This document contains no calculations or measurements, only machine-learned estimates of what each named method would give. Some random noise has been added.

For the segregation energy (final minus initial energy as the dopant leaves the semiconductor interior for the best interface site) for Bi substituting for Si at the boundary between Si(001) and a film of ZrAg (remark: an idealized interface), the surrogate r²SCAN value is -1.2 eV.
The surrogate r²SCAN prediction for the dopant segregation energy of interstitial Ta at an interface site in the Na/Si(001) stack (remark: an idealized interface) is -1.27 eV.
The entry for the Ru interstitial at the interface of Ca$_{5}$Ge$_{3}$ on SiGe(110) (remark: an idealized interface) records the surrogate r²SCAN dopant segregation energy (best interface site relative to the semiconductor interior, negative if the interface is preferred) as -1.18 eV.
The segregation energy (final minus initial energy as the dopant leaves the semiconductor interior for the best interface site) that surrogate r²SCAN assigns to a single Zr interstitial sitting between the a-Ta$_{0.6}$Si$_{0.4}$O$_{2.3}$ film and the Si(001) surface (remark: an idealized interface; a learned potential made the glass) is -1.80 eV.
Density functional theory with surrogate r²SCAN puts the segregation energy (negative when the best interface site is more stable than a site inside the semiconductor) for an interface between La and SiGe(110) containing the Ag_i defect (remark: an idealized interface) at about -2.1 eV.
The best-site segregation energy (interface minus semiconductor interior) that surrogate r²SCAN assigns to the La$_{4}$Rh$_{3}$ (relaxed from COD 1541074)/Si(111) heterointerface hosting interstitial Pt (remark: an idealized interface) is -1.7 eV.
The surrogate r²SCAN prediction for the interfacial segregation energy of the F interstitial at the SiGe(110) face beneath a layer of Hf$_{5}$Ge$_{3}$ (remark: an idealized interface) is -1.67 eV.
For interstitial Al at an interface site in the TiAl/SiGe(110) stack (remark: an idealized interface), the bulk-to-interface transfer energy (dopant energy at the best interface site minus that in the semiconductor) at the surrogate r²SCAN level of theory is -2.2 eV.
The surrogate r²SCAN number for the segregation energy per atom (most stable interface position minus a position inside the semiconductor) of the C_Ge substitutional defect where PtGe$_{2}$ meets Ge(001) (remark: an idealized interface) is about -0.6 eV.
For the best-site segregation energy (interface minus semiconductor interior) for Al on the Si sublattice at the interface that Si(111) forms with CuAl (remark: an idealized interface), the surrogate r²SCAN value is about -1.2 eV.
